Estimated by a model fitted to DFT

P2O5(100)/KI(100) interface
functional: ML-estimated r2SCAN+rVV10
work per unit area to separate the interface into two free surfaces: 0.19 J/m^2